Estimated by a model fitted to DFT

A complex of a Sr atom occupying an In site and Ti in place of one In atom in bixbyite In2O3 was studied in surrogate HSE06, where its binding energy (positive if they attract) (Sr_In(+1) + Ti_In(+1) → Sr_In–Ti_In(+2)) equals 0.17 eV.

F on O's site next to interstitial Li in monoclinic ZrO2 was studied in surrogate HSE06 (remark: shallow levels aren't counted), where its ε(+1/0) referenced to the valence band edge equals 4.81 eV.

Interstitial C next to interstitial Ni in diamond was studied in surrogate HSE06 (remark: shallow levels aren't counted), where its transition level above valence band (-1/-2) equals 5.19 eV.

Within ML-HSE06, C on Si's site next to Mg on Si's site in β-Si3N4 (remark: shallow levels aren't counted) is found to have a position of the -2/-4 level above the VBM of 5.07 eV.

Within ML-predicted HSE06, Ca on Hf's site next to interstitial H in polar orthorhombic HfO2 (space group Pca21) is found to have a fixed-charge binding energy for Ca_Hf(-2) + H_i(+1) → Ca_Hf–H_i(-1) of 0.65 eV.

Germanium replacing a silicon atom next to sulfur in place of one silicon atom in 4H-SiC (space group P63mc) was studied in estimated HSE06, where its binding energy of the pair in charge state +2 equals 0 eV.

The Sc_La-Be_i pair in hexagonal La2O3 (space group P-3m1) was studied in estimated HSE06, where its charge-neutral pair binding energy equals 0.35 eV.

Within surrogate r2SCAN, diffusing Al interstitials in the -1 charge state in SiGe, ordered as zinc blende (the real alloy is random) is found to have a rate-limiting migration barrier of 1.21 eV.

A single Ca atom replacing Zn next to one Cr atom in an interstitial position in zinc-blende ZnTe was studied in ML-estimated HSE06, where its binding energy (positive if they attract) (Fermi level at the valence band's top) equals 0.2 eV.

C on Al's site next to S on O's site in α-Al2O3 was studied in estimated HSE06, where its energy lowering upon pairing, C_Al(-3) + S_O(0) → C_Al–S_O(-3) equals 1.79 eV.

The first-neighbour pair formed by N on the O sublattice and Be at a site normally held by Ge in rutile GeO2 (space group P42/mnm) was studied in ML-predicted HSE06, where its binding energy for Be_Ge(+1) + N_O(0) → Be_Ge–N_O(+1) equals 2.63 eV.

Zr on Ga's site next to interstitial F in α-GaN was studied in estimated HSE06 (remark: shallow levels aren't counted), where its transition level for +2/+1 relative to the VBM equals 0.22 eV.

A H_i interstitial next to an O interstitial in zinc-blende ZnSe was studied in surrogate HSE06, where its binding energy (Fermi level at the conduction band's bottom) equals 0.28 eV.

Within ML-predicted HSE06, a nearest-neighbor pair of a W_In substitution and a Sr atom occupying an In site in zinc-blende InP is found to have a stabilization energy of the pair in Sr_In(-1) + W_In(+2) → Sr_In–W_In(+1) of 0.75 eV.

Within surrogate HSE06, the Be_i defect immediately neighbouring La occupying one Zr site in HfZrO4 (space group Pc) (an ordered alloy) (remark: shallow levels aren't counted) is found to have a (+2/+1) level measured from the valence band maximum of 0.49 eV.

Within ML-predicted HSE06, C on Cd's site next to interstitial O in zinc-blende CdTe (remark: shallow levels aren't counted) is found to have an energy of the +2/0 transition above the valence band top of 0.84 eV.

Mobile interstitial Ge carrying total charge +2 in Cu2O (cuprite) was studied in surrogate HSE06, where its migration barrier equals 0.68 eV.

Within estimated HSE06, the +3 state of Ni_int in SrTiO3 (space group I4/mcm) (tetragonal) is found to have a hopping barrier for long-range diffusion of 2.18 eV.

Within surrogate HSE06, the 1NN complex of the Si_S substitutional defect with a single N atom replacing S in tungstenite (WS2) (space group P63/mmc) is found to have a binding energy of the complex formed via N_S(-1) + Si_S(-1) → N_S–Si_S(-2) of -0.11 eV.

Within estimated r2SCAN, Ag_Ga with a neighbouring V_Ga [-5] in Ga2O3 (space group C2/m) (β-phase) is found to have an activation energy for migration of 1.94 eV.

The Be_In-Cd_Ga complex in crystalline InGaZnO4, with Ga and Zn ordered in rows was studied in surrogate HSE06, where its complex binding energy for total charge -1 equals 0.4 eV.

Within ML-HSE06, the Co_i-F_i complex in diamond cubic Si (space group Fd-3m) is found to have a complex binding energy, Co_i(+1) + F_i(+1) → Co_i–F_i(+2) of -0.14 eV.

Hafnium on the silicon site paired with a fluorine interstitial in sinoite (Si2N2O) was studied in ML-HSE06, where its energy gain upon Hf_Si(0) + F_i(+1) → Hf_Si–F_i(+1) equals 0.92 eV.

One Be atom in place of a host Ga atom directly beside one C atom in an interstitial position in zinc-blende GaAs was studied in estimated HSE06 (remark: shallow levels aren't counted), where its thermodynamic charge transition level (+1/0) from the valence band equals 0.46 eV.

The Ag_Ge substitutional defect immediately neighbouring In occupying one Ge site in diamond-cubic Ge was studied in ML-predicted HSE06, where its energy released by the reaction Ag_Ge(0) + In_Ge(-1) → Ag_Ge–In_Ge(-1) equals 0.6 eV.

Within estimated HSE06, Ca on the Mo site paired with substitutional Cl on the S sublattice in 2H-MoS2 (space group P63/mmc) is found to have a charge-neutral pair binding energy of 1.97 eV.

Within ML-HSE06, a nearest-neighbor pair of a vacant Si site and a Re atom occupying a Si site in α-quartz SiO2 (space group P3221) (remark: shallow levels aren't counted) is found to have a E(+2/+1) − E_VBM of 0.99 eV.

Within ML-estimated HSE06, the B_Hf-Cu_Si pair in hafnon, HfSiO4 (remark: shallow levels aren't counted) is found to have a 0/-1 level relative to the VBM of 1.19 eV.

Within surrogate HSE06, a complex of substitutional fluorine on the oxygen sublattice and interstitial copper in anatase TiO2 (remark: shallow levels aren't counted) is found to have a +3/+2 charge-state transition energy above the VBM of 1.9 eV.

Re_Be with a neighbouring V_Be carrying total charge -3 in BeO (space group P63mc) (wurtzite) was studied in estimated HSE06, where its rate-limiting migration barrier equals 2.42 eV.

Within ML-predicted HSE06, the In_Al-Na_La complex in rhombohedral LaAlO3 (space group R-3c) (remark: shallow levels aren't counted) is found to have a ε(-1/-2) referenced to the valence band edge of 0.65 eV.

Re migration by the vacancy mechanism in AlAs (space group F-43m) (zinc-blende, on Al's site, paired with a vacancy of Al, charge -2) was studied in estimated r2SCAN, where its migration barrier equals 2.29 eV.